ML-r²SCAN+rVV10 gives the AgCd2GaS4(010)/BaCu2O2(112) interface (remark: this method failed a lab check) a work of separation per unit area of 0.98 J m-2.